# Output of a DFT surrogate for known or invented materials (not first-principles results)

When the Ag0.5K0.5NbO3/SrTiO3 heterojunction, (001) orientation, at the in-plane lattice constant of SrTi0.5Ge0.5O3 is calculated with an ML model of a dielectric-dependent hybrid + SOC (remark: this method failed a lab check), the electron barrier from K0.5Ag0.5NbO3 into SrTiO3 is 0.65 eV.

When K0.5Ag0.5TaO3/Ca0.5Pb0.5SnO3 on La0.5Y0.5AlO3(001) is calculated with an ML model of a dielectric-dependent hybrid + SOC (remark: this method failed a lab check), the electron barrier from K0.5Ag0.5TaO3 into Ca0.5Pb0.5SnO3 is 0.79 eV.

When the KTaO3/CaZrO3 heterojunction, (001) orientation, at the in-plane lattice constant of PbTiO3 is calculated with an ML model of a dielectric-dependent hybrid + SOC (remark: this method failed a lab check), the electron barrier from KTaO3 into CaZrO3 is 2.24 eV.

When the AgSbO3/NaSbO3 heterojunction, (001) orientation, at the in-plane lattice constant of Ba0.5Pb0.5TiO3 is calculated with an ML model of a dielectric-dependent hybrid + SOC (remark: this method failed a lab check), the electron barrier from AgSbO3 into NaSbO3 is 0.71 eV.

When the SrTi0.75Zr0.25O3/PbTiO3 heterojunction, (001) orientation, at the in-plane lattice constant of PbSnO3 is calculated with an ML model of a dielectric-dependent hybrid + SOC (remark: this method failed a lab check), the electron barrier from SrZr0.25Ti0.75O3 into PbTiO3 is -0.24 eV.

We ran an ML model of a dielectric-dependent hybrid + SOC on the β-AlGa0.75In0.25O3/β-Ga2O3 heterojunction, (−201) orientation, at the in-plane lattice constant of β-Al1.25In0.25Ga0.5O3 (remark: this method failed a lab check) and found that its electron barrier from β-AlIn0.25Ga0.75O3 into β-Ga2O3 is -0.62 eV.

We ran an ML model of a dielectric-dependent hybrid + SOC on the AgNbO3/KTaO3 heterojunction, (001) orientation, at the in-plane lattice constant of LSAT (remark: this method failed a lab check) and found that its electron barrier from AgNbO3 into KTaO3 is 0.65 eV.

We ran an ML model of a dielectric-dependent hybrid + SOC on KTaO3/Sr0.5Ca0.5Zr0.25Sn0.75O3 on PbSnO3(001) (remark: this method failed a lab check) and found that its electron barrier from KTaO3 into Sr0.5Ca0.5Zr0.25Sn0.75O3 is 1.11 eV.

When the PbZrO3/Sr0.5Ba0.5ZrO3 heterojunction, (001) orientation, at the in-plane lattice constant of SrZr0.5Hf0.5O3 is calculated with an ML model of a dielectric-dependent hybrid + SOC (remark: this method failed a lab check), the electron barrier from PbZrO3 into Ba0.5Sr0.5ZrO3 is 0.91 eV.

When the β-Ga1.5In0.5O3/β-Al0.25In0.25Ga1.5O3 heterojunction, (−201) orientation, at the in-plane lattice constant of β-Al0.25Ga1.75O3 is calculated with an ML model of a dielectric-dependent hybrid + SOC (remark: this method failed a lab check), the electron barrier from β-In0.5Ga1.5O3 into β-Al0.25In0.25Ga1.5O3 is 0.30 eV.

We ran an ML model of a dielectric-dependent hybrid + SOC on the SrGe0.5Hf0.5O3/PbTiO3 heterojunction, (001) orientation, at the in-plane lattice constant of PbTiO3 (remark: this method failed a lab check) and found that its electron barrier from SrHf0.5Ge0.5O3 into PbTiO3 is -3.02 eV.

We ran an ML model of a dielectric-dependent hybrid + SOC on LaScO3/CaSnO3 on K0.5Ag0.5SbO3(001) (remark: this method failed a lab check) and found that its electron barrier from LaScO3 into CaSnO3 is -2.00 eV.

We ran an ML model of a dielectric-dependent hybrid + SOC on the β-In0.25Al0.75GaO3/β-Ga0.5Al1.5O3 heterojunction, (010) orientation, at the in-plane lattice constant of β-Al0.25Ga1.75O3 (remark: this method failed a lab check) and found that its electron barrier from β-Al0.75In0.25GaO3 into β-Al1.5Ga0.5O3 is 0.99 eV.

We ran an ML model of a dielectric-dependent hybrid + SOC on the Y0.5La0.5GaO3/LaY0.75Al0.25O3 heterojunction, (001) orientation, at the in-plane lattice constant of AgTa0.25Nb0.75O3 (remark: this method failed a lab check) and found that its electron barrier from La0.5Y0.5GaO3 into LaAl0.25Y0.75O3 is 0.98 eV.

We ran an ML model of a dielectric-dependent hybrid + SOC on the β-In0.5Al0.5GaO3/β-Ga1.75In0.25O3 heterojunction, (−201) orientation, at the in-plane lattice constant of β-Ga2O3 (remark: this method failed a lab check) and found that its electron barrier from β-Al0.5In0.5GaO3 into β-In0.25Ga1.75O3 is -0.14 eV.

When the BaTi0.75Hf0.25O3/Sr0.5Pb0.5Zr0.75Sn0.25O3 heterojunction, (001) orientation, at the in-plane lattice constant of PbSnO3 is calculated with an ML model of a dielectric-dependent hybrid + SOC (remark: this method failed a lab check), the electron barrier from BaHf0.25Ti0.75O3 into Sr0.5Pb0.5Zr0.75Sn0.25O3 is 1.65 eV.